ML-optB86b-vdW predicts that orthorhombic La$_{2}$Sn$_{3}$Se$_{6}$ (Pnma) has an E$_{form}$ of -1.17 eV atom⁻¹.